Estimated by a model fitted to DFT

Calculations on the Sb<sub>C</sub>–Ga<sub>Si</sub> center in 4H-SiC [P6<sub>3</sub>mc] with ML-predicted HSE06 yield an E<sub>bind</sub> for neutral pair from neutral constituents (positive = bound) of 3.47 eV.

With ML-predicted HSE06, we obtain for the V<sub>O</sub>–Ca<sub>Si</sub> center in α-quartz SiO<sub>2</sub> [P3<sub>2</sub>21] an E<sub>bind</sub> for Ca<sub>Si</sub><sup>-2</sup> + V<sub>O</sub><sup>0</sup> ⇌ (Ca<sub>Si</sub>-V<sub>O</sub>)<sup>-2</sup> (positive = bound) of 0.92 eV.

Calculations on the S<sub>C</sub>–Cr<sub>C</sub> center in cubic diamond (C) with estimated HSE06 yield an E<sub>bind</sub> for neutral pair from neutral constituents (positive = bound) of 2 eV.

With surrogate HSE06, we obtain for the Zr<sub>Al</sub>–Sr<sub>Al</sub> center in sapphire (Al<sub>2</sub>O<sub>3</sub>) an E<sub>bind</sub> for Sr<sub>Al</sub><sup>0</sup> + Zr<sub>Al</sub><sup>+1</sup> ⇌ (Sr<sub>Al</sub>-Zr<sub>Al</sub>)<sup>+1</sup> (positive = bound) of 0.45 eV.

With ML-estimated HSE06, we obtain for the Lu<sub>Hf</sub>–C<sub>Hf</sub> center in monoclinic HfO<sub>2</sub> an E<sub>bind</sub> for C<sub>Hf</sub><sup>0</sup> + Lu<sub>Hf</sub><sup>-1</sup> ⇌ (C<sub>Hf</sub>-Lu<sub>Hf</sub>)<sup>-1</sup> (positive = bound) of 0.48 eV.

With ML-predicted HSE06, we obtain for interstitial Cl next to interstitial H in wurtzite GaN [P63mc] an E<sub>bind</sub> for Cl<sub>i</sub><sup>-1</sup> + H<sub>i</sub><sup>+1</sup> ⇌ (Cl<sub>i</sub>-H<sub>i</sub>)<sup>0</sup> (positive = bound) of 1.45 eV.

With ML-HSE06, we obtain for the Sb<sub>Al</sub>–As<sub>N</sub> center in wurtzite AlN [P6<sub>3</sub>mc] an E<sub>bind</sub> for E<sub>F</sub> at the VBM (positive = bound) of -1.68 eV.

With ML-estimated HSE06, we obtain for the Se<sub>As</sub>–P<sub>As</sub> center in zinc-blende GaAs an E<sub>bind</sub> for E<sub>F</sub> at the CBM (positive = bound) of -0.01 eV.

Calculations on the Co<sub>i</sub>–Zr<sub>B</sub> center in cubic BN with surrogate HSE06 yield an E<sub>bind</sub> for E<sub>F</sub> at the VBM (positive = bound) of -1.05 eV.

Calculations on Sn on In's site next to interstitial Cr in bixbyite In2O3 [Ia-3] with ML-estimated HSE06 yield an E<sub>bind</sub> for E<sub>F</sub> at the CBM (positive = bound) of 0.07 eV.

Calculations on the Cr<sub>i</sub>–Li<sub>Ga</sub> center in β-Ga<sub>2</sub>O<sub>3</sub> with ML-HSE06 yield an E<sub>bind</sub> for Li<sub>Ga</sub><sup>-1</sup> + Cr<sub>i</sub><sup>+2</sup> ⇌ (Li<sub>Ga</sub>-Cr<sub>i</sub>)<sup>+1</sup> (positive = bound) of 3.3 eV.

With ML-HSE06, we obtain for the Li<sub>i</sub>–Fe<sub>i</sub> center in baddeleyite (ZrO<sub>2</sub>) an E<sub>bind</sub> for neutral pair from neutral constituents (positive = bound) of 0.37 eV.

Calculations on the Mg<sub>Hf</sub>–Be<sub>Zr</sub> center in ordered Hf<sub>0.5</sub>Zr<sub>0.5</sub>O<sub>2</sub> [Pc] (an ordered alloy) with ML-predicted HSE06 yield an E<sub>bind</sub> for Be<sub>Zr</sub><sup>0</sup> + Mg<sub>Hf</sub><sup>-2</sup> ⇌ (Be<sub>Zr</sub>-Mg<sub>Hf</sub>)<sup>-2</sup> (positive = bound) of 0.93 eV.

Calculations on the Ta<sub>Ga</sub>–Mg<sub>In</sub> center in InGaZnO<sub>4</sub> [P2/m] (an ordered alloy) with surrogate HSE06 yield an E<sub>bind</sub> for E<sub>F</sub> at midgap (positive = bound) of 0.7 eV.

Calculations on the F<sub>O</sub>–Ca<sub>La</sub> center in hexagonal La<sub>2</sub>O<sub>3</sub> [P-3m1] with estimated HSE06 yield an E<sub>bind</sub> for Ca<sub>La</sub><sup>-1</sup> + F<sub>O</sub><sup>+1</sup> ⇌ (Ca<sub>La</sub>-F<sub>O</sub>)<sup>0</sup> (positive = bound) of 0.29 eV.

With ML-estimated HSE06, we obtain for Cl on N's site next to N on O's site in Si2N2O [Cmc21] an E<sub>bind</sub> for neutral pair from neutral constituents (positive = bound) of 2.12 eV.

With estimated HSE06, we obtain for the Ta<sub>Zn</sub>–As<sub>Zn</sub> center in zincite (ZnO) an E<sub>bind</sub> for As<sub>Zn</sub><sup>+2</sup> + Ta<sub>Zn</sub><sup>+3</sup> ⇌ (As<sub>Zn</sub>-Ta<sub>Zn</sub>)<sup>+5</sup> (positive = bound) of -2.16 eV.

Calculations on the Hf<sub>Si</sub>–Cu<sub>Ge</sub> center in zinc-blende Si<sub>0.5</sub>Ge<sub>0.5</sub> (an ordered alloy) with ML-HSE06 yield an E<sub>bind</sub> for E<sub>F</sub> at the CBM (positive = bound) of 0.37 eV.

With surrogate HSE06, we obtain for Si on Ge's site next to Sn on Ge's site in diamond-cubic Ge [Fd-3m] an E<sub>bind</sub> for Si<sub>Ge</sub><sup>0</sup> + Sn<sub>Ge</sub><sup>0</sup> ⇌ (Si<sub>Ge</sub>-Sn<sub>Ge</sub>)<sup>0</sup> (positive = bound) of 0.01 eV.

Calculations on Cd on Ga's site next to Mo on Ga's site in zinc-blende GaP [F-43m] with ML-predicted HSE06 yield an E<sub>bind</sub> for Cd<sub>Ga</sub><sup>-1</sup> + Mo<sub>Ga</sub><sup>-1</sup> ⇌ (Cd<sub>Ga</sub>-Mo<sub>Ga</sub>)<sup>-2</sup> (positive = bound) of -0.25 eV.

With surrogate HSE06, we obtain for S on As's site next to interstitial K in CuAu-I ordered InGaAs2 [P-4m2] (an ordered alloy) an E<sub>bind</sub> for E<sub>F</sub> at the VBM (positive = bound) of -0.36 eV.

Calculations on the H<sub>i</sub>–S<sub>N</sub> center in beta-Si<sub>3</sub>N<sub>4</sub> with ML-predicted HSE06 yield an E<sub>bind</sub> for S<sub>N</sub><sup>-1</sup> + H<sub>i</sub><sup>-1</sup> ⇌ (S<sub>N</sub>-H<sub>i</sub>)<sup>-2</sup> (positive = bound) of 0.15 eV.

With ML-predicted HSE06, we obtain for the Zr<sub>Si</sub>–Au<sub>Si</sub> center in diamond cubic Si [Fd-3m] an E<sub>bind</sub> for Au<sub>Si</sub><sup>-1</sup> + Zr<sub>Si</sub><sup>0</sup> ⇌ (Au<sub>Si</sub>-Zr<sub>Si</sub>)<sup>-1</sup> (positive = bound) of 0.78 eV.

With ML-estimated HSE06, we obtain for the Ni<sub>i</sub>–Al<sub>Zr</sub> center in zircon (ZrSiO<sub>4</sub>) an E<sub>bind</sub> for Al<sub>Zr</sub><sup>-1</sup> + Ni<sub>i</sub><sup>+1</sup> ⇌ (Al<sub>Zr</sub>-Ni<sub>i</sub>)<sup>0</sup> (positive = bound) of 1.11 eV.